Estimated by a model fitted to DFT

surrogate HSE06 run on polar orthorhombic HfO2, one O atom in an interstitial position as a nearest neighbour of As substituting for Hf finished: binding energy for As_Hf(-1) + O_i(-2) → As_Hf–O_i(-3) = 0.47 eV
surrogate HSE06 run on monoclinic ZrO2 (P21/c), one Al atom in place of a host Zr atom and In on the Zr sublattice on neighbouring sites finished: fixed-charge binding energy (q = 0) = 1.53 eV
estimated HSE06 run on α-quartz SiO2 (P3221), C on O's site next to Cu on Si's site finished: binding energy (positive if they attract) (C_O(0) + Cu_Si(-1) → C_O–Cu_Si(-1)) = 4.58 eV
estimated HSE06 run on beta-Ga2O3 (C2/m), antimony replacing a gallium atom paired with titanium in place of one gallium atom finished: reaction energy gain for Sb_Ga(0) + Ti_Ga(+1) → Sb_Ga–Ti_Ga(+1) = 0.15 eV
estimated HSE06 run on zinc-blende GaAs, Na_Ga-Zn_Ga complex finished: neutral binding energy = 0.3 eV
ML-predicted HSE06 run on diamond cubic Si (Fd-3m), interstitial C next to interstitial vanadium (V, which isn't a vacancy) finished: binding energy of the complex for (C_i–vanadium_i)^{1-} formed from C_i^{1-} + vanadium_i^{0} (positive = bound) = 2.24 eV
estimated HSE06 run on α-Al2O3, nearest-neighbor pair of a P_Al substitution and carbon in place of one aluminum atom finished: binding energy (positive if they attract) (Fermi level at the conduction band's bottom) = 1.42 eV
surrogate HSE06 run on 4H-SiC, complex of one B atom in place of a host C atom and As on the C sublattice at nearest-neighbour separation finished: binding energy for all-neutral constituents = 3.07 eV